Estimates, from a fitted model

For each compound: ML-estimated room-temperature thermal conductivity [W m⁻¹ K⁻¹]; ML-estimated melting temperature T_m [kelvins]; ML-estimated formation enthalpy [eV/atom]
LiCl0.5I0.5 | 1.15 751 -1.7
monoclinic SeSbF5 [C2/c] | 1.02 470 -1.9
ordered In0.25Ga0.75Sb | 8.3 891 -0.19
Mg0.8Sc0.2N0.8 | 6.4 1881 -1.2
NbPtPb | 5.8 1422 -0.26
CeOSbS0.4Se1.6 | 0.67 1345 -1.8
PrEu3Ge | 0.94 1147 -0.48
Ti5.032Si2.688Al0.2716Mn0.0084 | 9.3 2210 -0.74